Surrogate-model predictions

| compound | theory | remark | W<sub>sep</sub> [J m⁻²] |
|---|---|---|---|
| Pm-3m ScRh3(110) on Pnma CsPbBr3(010) | ML-predicted r2SCAN+rVV10 | this method failed a lab check: work of separation | 1.76 |
| R-3m YOF(01-12) on P-3m1 MgBr2(0001) | ML-predicted r2SCAN+rVV10 | - | 0.31 |
| I4/mcm Hf2Ge(112) on P42/mnm RuO2(101) | ML-predicted r2SCAN+rVV10 | - | 5.2 |
| CoSi(110) with a Co<sub>2</sub>MnSn(100) overlayer | ML-predicted r2SCAN+rVV10 | - | 4.19 |
| ZrSi<sub>2</sub>(021) with a ThN(100) overlayer | ML-predicted r2SCAN+rVV10 | - | 2.01 |
| Ti<sub>2</sub>AlC(0001) with a Mo<sub>2</sub>C(010) overlayer | ML-predicted r2SCAN+rVV10 | - | 4.81 |
| P63/mmc Mg(0001) on I4/mmm Ca4As2O(001) | ML-predicted r2SCAN+rVV10 | this method failed a lab check: work of separation | 0.67 |
| Pnma YCuS2(001) on I4/mmm Dy2O2Te(101) | ML-predicted r2SCAN+rVV10 | - | 0.82 |
| TaAs(001) with a PtCoO<sub>2</sub>(0001) overlayer | ML-predicted r2SCAN+rVV10 | - | 6.95 |
| ScAl<sub>3</sub>(111) with a TiRe(100) overlayer | ML-predicted r2SCAN+rVV10 | - | 4.19 |
| I4/mcm Ta2Ni(110) on P-3m1 MgO2H2(0001) | ML-predicted r2SCAN+rVV10 | this method failed a lab check: work of separation | 1.01 |
| ZnSe(111)A with an AlTi<sub>4</sub>N<sub>3</sub>(0001) overlayer | ML-predicted r2SCAN+rVV10 | this method failed a lab check: work of separation | 2.68 |